Crystal; Symmetry; Method; Estimated smallest valence-to-conduction band separation at the same k-point [eV]
Al19CrO30; P1; ML-r2SCAN+U; 3.76
C24H40N2Ge2; P-1; ML-HSE06; 3.94
SrHgSbBr; R-3m; ML-r2SCAN+rVV10; 0.47
Cs2ThF6; Fm-3m; ML-r2SCAN+rVV10; 7.56